Values estimated by a neural network for known or invented materials

Calculations on rhombohedral LaGdScAlCl4O4 (space group #160) with ML-r²SCAN+rVV10 shifted to the HSE06 gap yield a Δn at 589 nm of 0.034.
With ML-r²SCAN shifted to the HSE06 gap, we obtain for monoclinic Na6Li4Sb3F22 (space group #12) a Δn at 589 nm of 0.087.